Crystal & Functional & Remark & Interfacial work of separation [J/m^2] \\
\hline
P63/mmc Mg(0001) on Fm-3m RbF(100), fit 2 & ML-r²SCAN+rVV10 & this method failed a lab check & 0.27 \\
face-centered cubic Ag (110)/cubic CoGa (110) interface & ML-r²SCAN+rVV10 & this method failed a lab check & 2.33 \\
cubic GaSb (110)/tetragonal BaTiO₃ (210) interface, lattice match 2 & ML-r²SCAN+rVV10 & this method failed a lab check & 0.75 \\
trigonal Ge₂As₂Te₅ (0001)/orthorhombic ZnGeN₂ (010) interface & ML-r²SCAN+rVV10 & this method failed a lab check & 0.51 \\